formula	symmetry	theory	predicted energy gap [eV]
NaMnBiO4	I4mm	ML-HSE06	1.57
Zr6As2P4O3	P1	an ML model of an optimally tuned hybrid	0.41
indium selenide (In7Se10)	R32, rhombohedral	ML-HSE06	2.07
Sn3O(CrO4)3	P21/m, monoclinic	ML-HSE06	1.94
ZnSn6GeS8	Pm, monoclinic	ML-HSE06	1.34
RbBi(GeO3)2	P2, monoclinic	ML-HSE06	4.71
cesium aluminum titanium oxide (CsAlTiO4)	Pna21, orthorhombic	ML-DD-r²SCANH with spin-orbit coupling	8.26
indium molybdenum oxide (In2Mo3O12)	Cmmm, orthorhombic	ML-HSE06	5.09